Estimates, from a fitted model

# ML-estimated band gap energy [eV]; ML-estimated atomic volume [Å³/atom]; ML-estimated Young modulus [gigapascals]; ML-estimated coefficient of thermal conductivity [W/m·K]
Ba2MgAs2: 1.18 31.7 52 1.0
Ba0.27Sr1.73ZnWO6: 3.64 12.72 146 2.3
Al0.06Fe1.031Ga1.908O4 (#227): 2.70 10.54 188 5.4
Cs2SnBr2.74Cl3.26 (Fm-3m): 3.63 33.2 14.0 0.58
La7Sc3Ti4O23: 3.70 13.06 208 2.2
Ho4Ga0.4In0.6SbS9: 2.04 22.0 78 0.78
Cs2.76Rb0.24GdS3O12: 6.05 17.76 38.8 1.3
Tl11Sn2B3S15: 1.82 25.1 24.4 0.39